Hf2Co2Ge in Cmmm was studied in ML-r2SCAN, where its max. plasma freq. equals 3.83 eV.
Within ML-r2SCAN, Sr5Ca10Ge6As3 in Pmmn is found to have a max. plasma freq. of 1.57 eV.
Ta2Cr3Ga in P63/mmc was studied in ML-r2SCAN, where its Im ε_inter at ħω = 1 eV equals 48.3.
Within ML-r²SCAN+rVV10, Tl2SnClF5 in I4mm is found to have an estimated lowest direct bandgap including spin-orbit interaction of 4.24 eV.